{"formula": "Fm-3m Pt(100) deposited on F-43m ErAuSn(100)", "xc": "ML-r2SCAN+rVV10 with HSE06 band edges", "remark": "this method failed a lab check; 4f levels left out", "hole barrier [eV]": -0.16}
{"formula": "BaMgGeSi2", "sg": "#119", "xc": "ML-r2SCAN", "bulk over shear modulus": 1.51}
{"formula": "AgAu6", "sg": "#148", "xc": "ML-r2SCAN", "reflectance (633 nm) [%]": 89.1}
{"formula": "Y2Au2Bi", "sg": "P4/mbm", "xc": "ML-r2SCAN+rVV10", "interband ε2 (5 eV)": 6.48}
{"formula": "AuAlS2", "sg": "R-3m", "xc": "ML-r2SCAN", "refractive index": 2.66}
{"formula": "Sr2Ag3Zn4Ga", "sg": "#115", "xc": "ML-r2SCAN", "reflectance (550 nm) [%]": 76.7}
{"formula": "Sc2Zn17Ga18Ag2", "sg": "R3", "xc": "ML-r2SCAN", "elastic constant (C13) [GPa]": 59}
{"formula": "Sr2SiO2S2", "sg": "#1", "xc": "ML-r2SCAN+rVV10 and r2SCAN", "hole Frohlich coupling": 4.4}
{"formula": "Ti3ZnFe3IrPd4", "sg": "#10", "xc": "ML-r2SCAN", "least unscreened plasma energy over polarisations [eV]": 2.41}
{"formula": "CsBi", "sg": "#14", "xc": "ML-HSE06", "estimated least direct gap [eV]": 0.94}
{"formula": "C6H8BrN3O2", "sg": "#14", "xc": "ML-r2SCAN + spin-orbit coupling", "conduction spin splitting coefficient α [eV Å]": 0.0000}
{"formula": "In5Rh6Sn", "sg": "#71", "xc": "ML-r2SCAN", "highest plasma frequency [eV]": 5.90}
{"formula": "Mn7VO16", "sg": "#10", "xc": "ML-r2SCAN+U", "hole density of states mass [m_e]": 5.3}
{"formula": "ZnGaNbWMoO8", "sg": "#9", "xc": "ML-r2SCAN", "vibrational free energy (1000 K) [meV/atom]": -209}
{"formula": "Pb2NpAuTe2S3", "sg": "#59", "xc": "ML-r2SCAN+rVV10", "Debye temperature [K]": 182}
{"formula": "NaTi2VS4", "sg": "P-3m1", "xc": "ML-r2SCAN", "size of the spin polarisation at Fermi level [%]": 0.1}
{"formula": "Hf3PN5", "sg": "#140", "xc": "ML-r2SCAN", "hole mass (in the ab plane) [m_e]": 0.76}
{"formula": "Sr15Os2Ru3O30", "sg": "P-3m1", "xc": "ML-r2SCAN shifted to the HSE06 gap", "refractive index at long wavelengths": 2.51}
{"formula": "S8H6Cl3NO", "sg": "#6", "xc": "ML-r2SCAN+rVV10 shifted to the HSE06 gap", "onset of direct absorption at 1 per μm [eV]": 3.76}
{"formula": "Sc5Ti6AlSiSb4", "sg": "#186", "xc": "ML-r2SCAN", "Debye temperature [K]": 417}
{"formula": "LaNiPtGe2", "sg": "I-4m2", "xc": "ML-r2SCAN", "mean interband ε2 from 800 to 2500 nm": 21.9}
{"formula": "KB3SnBiSb3", "sg": "#156", "xc": "ML-r2SCAN", "density [g/cm³]": 5.35}
{"formula": "Nb3Mo2Ru5Pt5Rh5", "sg": "#160", "xc": "ML-r2SCAN", "wavelength (dip in reflectance) [nm]": 601}
{"formula": "RhCo2Zn", "sg": "#123", "xc": "ML-r2SCAN", "interband ε2 (5 eV)": 6.16}